Surrogate-model predictions (not calculations).

With ML-r2SCAN+U, we obtain for Hg2FeZrAs6 (space group P4/mmm) a figure of merit ρλ along the optimal transport axis of 18.8 ×10⁻¹⁶ Ω m².
Calculations on tetragonal Pt$_4$Au$_5$Zn (space group P4/mmm) with ML-r2SCAN yield a figure of merit ρλ along the optimal transport axis of 8.6 ×10⁻¹⁶ Ω m².
Calculations on monoclinic Y$_2$MnAu (space group P2$_1$/m) with ML-r2SCAN yield a figure of merit ρλ along the optimal transport axis of 18.2 ×10⁻¹⁶ Ω m².
Calculations on orthorhombic Ca$_{11}$Al$_2$Sn$_2$Pd$_5$ (space group P2$_1$2$_1$2$_1$) with ML-r2SCAN yield a figure of merit ρλ along the optimal transport axis of 36.3 ×10⁻¹⁶ Ω m².